Surrogate-model predictions

Crystal & Symmetry & Case & Method & Remark & Result \\
\hline
c-indium oxide & - & Cr–Si complex (Crᵢ–Si_{In}) & ML-estimated DFT-HSE06 & shallow levels aren't counted & (3+/4+) defect level below the bottom of the conduction band 1.61 eV \\
rutile tin dioxide & P4₂/mnm & Ta–S complex (TaSn–SO) & ML-estimated DFT-HSE06 & shallow levels aren't counted & (5+/7+) defect level below the bottom of the conduction band 2.35 eV \\